# Neural-network predictions for known or invented materials

Calculations on Ac2Se3 (P-1) with ML-r2SCAN meta-GGA yield an effective mass of electrons of 0.67 m0.